{"compound": "NiTeO3", "space_group": "Pnma", "system": "(001) surface, from the bulk band edges", "method": "ML-HSE06", "ionization potential [eV]": 6.20}
{"compound": "Ca₃W₂O₉", "space_group": "C2/c, No. 15", "system": "(1 0 2̄) face, from the bulk band edges", "method": "ML-HSE06", "ionization potential [eV]": 7.94}
{"compound": "GaBiSeO₅", "space_group": "P2, No. 3", "system": "(0 0 1) face, from the bulk band edges", "method": "ML-HSE06", "ionization potential [eV]": 7.01}
{"compound": "H₅V₃O₁₀", "space_group": "P1̄, No. 2", "system": "(1 1 0) face, from the bulk band edges", "method": "ML-r²SCAN+rVV10", "ionization potential [eV]": 7.96}
{"compound": "Al₃O₃N", "space_group": "Pnma, No. 62", "system": "(1 1 0) face, from the bulk band edges", "method": "ML-HSE06", "ionization potential [eV]": 6.58}
{"compound": "K2AuAsS4", "space_group": "P21/m", "system": "(12-1) surface, from the bulk band edges", "method": "ML-r²SCAN", "ionization potential [eV]": 4.88}
{"compound": "CsLaF₄", "space_group": "Pnma, No. 62", "system": "(1 0 2) face, from the bulk band edges", "method": "ML-r²SCAN", "ionization potential [eV]": 7.69}
{"compound": "KS₂", "space_group": "Pnnm, No. 58", "system": "(1 0 1) face, from the bulk band edges", "method": "ML-r²SCAN", "ionization potential [eV]": 4.21}
{"compound": "SrLa₂In₃AgS₉", "space_group": "Pnma, No. 62", "system": "(1 0 1) face, from the bulk band edges", "method": "ML-HSE06", "ionization potential [eV]": 6.23}
{"compound": "P₂O₅", "space_group": "P4₁2₁2, No. 92", "system": "(1 0 0) face, from the bulk band edges", "method": "ML-r²SCAN", "ionization potential [eV]": 10.55}
{"compound": "Fe₇Ge₃S₁₃", "space_group": "Cc, No. 9", "system": "(2 2 1̄) face, from the bulk band edges", "method": "ML-HSE06", "ionization potential [eV]": 6.24}
{"compound": "BaCuSi₂BS₇", "space_group": "P1̄, No. 2", "system": "(1 1 0) face, from the bulk band edges", "method": "ML-HSE06", "ionization potential [eV]": 6.15}